{"formula": "ErPt3 in contact with GaN(10-10)", "xc": "ML-r²SCAN with HSE06 band edges", "remark": "this method failed a lab check; 4f levels left out", "electron Schottky barrier [eV]": 1.17}
{"formula": "Cs3TmS3", "sg": "C2/m, no. 12", "xc": "ML-r²SCAN+rVV10", "remark": "4f levels left out", "predicted electronic band gap [eV]": 2.93}
{"formula": "La", "sg": "Im-3m", "case": "dilute Sb solute", "xc": "ML-r2SCAN meta-GGA", "dissolution energy from the elemental solute [eV]": -2.42}
{"formula": "ScAl13Ni9O30", "sg": "P-1, no. 2", "case": "(10-3)-oriented surface, from the bulk band edges", "xc": "ML-r2SCAN meta-GGA", "ionisation energy [eV]": 5.99}